Machine-learning estimates, not calculations

Task: estimate the estimated r2SCAN+rVV10 result for tetragonal Ti₅Si₄(101) covered by cubic Mo₃Ge(100).
Answer: work of separation 4.22 J/m²

Q: What does estimated r2SCAN+rVV10 give for B1 LiF(100) covered by cubic CaSe(100)?
A: The work of separation is 0.39 J/m².

Task: estimate the estimated r2SCAN+rVV10 result for tetragonal TeO₂(100) covered by tetragonal TiAl(110) (remark: this method failed a lab check: work of separation).
Answer: work of separation 3.92 J/m²

Task: estimate the estimated r2SCAN+rVV10 result for cubic TiW(100) [bcc (100)] covered by α-Ga(100).
Answer: work of separation 3.45 J/m²